Formula  Space group  Theory  Remark  Result
BaSb₂O₄  P4₂/mbc  ML-DFT (r2SCAN)  -  shear modulus 13.9 GPa
single-layer MoS₂/TiSe₂  -  ML-r2SCAN+rVV10  -  unrelaxed work of separation W_sep 0.28 J/m²
junction between AlSb and In₀.₅₆₂₅Al₀.₃₁₂₅Ga₀.₁₂₅As₀.₅Sb₀.₅ grown on AlAs₀.₉₃₇₅Sb₀.₀₆₂₅(001)  -  ML-HSE06 + SOC  this method failed a lab check  band offset CBM(In₀.₅₆₂₅Al₀.₃₁₂₅Ga₀.₁₂₅As₀.₅Sb₀.₅) − CBM(AlSb) -0.05 eV
Zn₂HfTiN₄  Pc  ML-DFT (r2SCAN)  -  formation energy per atom -1.11 eV/atom
BaGe₂O₅  C2/c  ML-DFT (r2SCAN)  -  shear modulus 47.5 GPa
amorphous Hf0.8Ti0.2O2 on 4H-SiC  -  ML-r2SCAN with hybrid band edges  a learned potential made the glass; this method failed a lab check  CBO (Hf₀.₈Ti₀.₂O₂ relative to 4H-SiC) 0.38 eV
Co₆Zn₂TiN  C2/m  ML-DFT (r2SCAN)  -  formation energy per atom -0.16 eV/atom
Cu₃VS₄ (110) on CaSiN₂ (010) (Pna2₁)  -  ML-r2SCAN+rVV10  this method failed a lab check  interfacial work of separation 1.15 J/m²